Neural-network predictions for possibly hypothetical materials (not calculations):

Task: estimate the ML model of the study of adsorption in HSE06 (starting from r2SCAN's structures) result for a N3 Sc1 Ti2(010) slab [#62].
Answer: hydrogen adsorption energy calculated with the HSE06 hybrid functional 0.20 eV

Q: What does ML-DFT-r2SCAN give for a Bi2 S1 Zr8(11-1) slab [#12]?
A: The work function Φ is 3.52 eV.

Q: What does ML-r2SCAN with HSE06 band edges give for Co on Nb's site in CuNb3O8 [P21/c] (remark: further charges may be stable)?
A: The (+/0) defect level above the top of the valence band is 0.29 eV.

Task: estimate the ML-r2SCAN+rVV10 result for a film of thallium(0001) on cubic perovskite-type potassium tantalate (110) (remark: this method failed a lab check).
Answer: interfacial cleavage energy 0.42 J m⁻²

Task: estimate the ML-HSE06 + SOC result for ZnTe/In0.25Al0.75As0.375Sb0.625 on AlAs0.3125Sb0.6875(001) (remark: this method failed a lab check).
Answer: conduction band step from ZnTe to In0.25Al0.75As0.375Sb0.625 -0.25 eV

Task: estimate the ML model of a learned potential result for amorphous Ga13Te87.
Answer: dens. 5.62 g/cm^3

Q: What does ML-HSE06 + SOC give for the InAs1−xPx (x = 0.3125)–InxGa1−xAs (x = 0.75) heterointerface, strained to GaAs (001) (remark: this method failed a lab check)?
A: The conduction band step from InAs0.6875P0.3125 to In0.75Ga0.25As is -0.07 eV.

Task: estimate the ML-DD-RSH-CAM result for carbon on the bismuth site (C_Bi) in bismuth telluride (Bi2Te3) [#166] (remark: further charges may be stable).
Answer: acceptor ionization energy (0/-) 0.09 eV

Q: What does ML-DFT-HSE06 give for Ca2 Ge2 O1 Ru2 [#1]?
A: The predicted bandgap energy is 0.00 eV.

Task: estimate the ML model of the study of adsorption in HSE06+D4 (starting from r2SCAN+rVV10's structures) result for the (111) surface of Sr5Au2Zn [I4/mcm].
Answer: hydrogen adsorption energy E_ads at the HSE06-D4 level -0.68 eV

Q: What does ML-r2SCAN with hybrid band edges give for a film of a-Sr0.8Tm0.2O1.1 on gallium nitride (remark: a learned potential made the glass; this method failed a lab check; 4f levels left out)?
A: The conduction band step from GaN to Sr0.8Tm0.2O1.1 is 1.17 eV.

Task: estimate the ML-DFT-r2SCAN result for ordered TbSe0.5S0.5 [#166].
Answer: shear modulus μ 46.3 GPa

Q: What does ML-DFT-r2SCAN give for As1 O15 P3 Sb2 [#1]?
A: The orientation-averaged linear expansion coefficient α(300 K) is 4.5 ×10⁻⁶ K⁻¹.

Task: estimate the ML-DFT-r2SCAN result for a Co2 La3 Ti2(22-1) slab [#12].
Answer: work function Φ 3.01 eV

Task: estimate the ML-r2SCAN+rVV10 result for ML zirconium disulfide on a tantalum(111) electrode.
Answer: ideal work of separation (unrelaxed) 2.98 J m⁻²

Task: estimate the ML-DFT-r2SCAN result for amorphous Fe39Ta24Co28Hf9 (remark: a learned potential made the glass).
Answer: energy of formation ΔE_f 0.06 eV per atom

Q: What does ML-r2SCAN and r2SCAN+rVV10 give for Cd2 I7 Tl3 [#55]?
A: The ε_inf is 5.59.

Q: What does ML-DFT-r2SCAN give for Cs4 O5 Po1 [#5] (at 300 K)?
A: The lattice contribution to thermal conductivity in the isotopically pure limit is 0.62 W/(m·K).

Q: What does ML-DFT-r2SCAN give for amorphous titanium tungsten lead oxide (Ti0.83W0.12Pb0.05O2.07) (remark: a learned potential made the glass)?
A: The static dielectric constant ε_0 is 28.8.

Q: What does ML-r2SCAN+rVV10 give for As2 Cs1 Fr1 K2 Rb2 [#216]?
A: The m_e* is 0.176 m_e.

Task: estimate the ML-DFT-r2SCAN result for an InZn gate on a-ZrO2 (remark: a learned potential made the glass; this method failed a lab check).
Answer: effective work function 3.94 eV

Q: What does ML-r2SCAN+rVV10 give for a neutral selenium monovacancy (V_Se) in Ge1 In2 Li2 Se11 Ti2 [#1] (Se-rich)?
A: The energy of formation is 0.34 eV.

Q: What does ML-r2SCAN+rVV10 give for a Cu2 Zn1(111) slab [#227]?
A: The γ_surf is 1.72 J m⁻².

Q: What does ML-r2SCAN+rVV10 give for a film of lead(111) on calcite-type magnesium carbonate (10−14) (remark: this method failed a lab check)?
A: The interfacial cleavage energy is 0.30 J m⁻².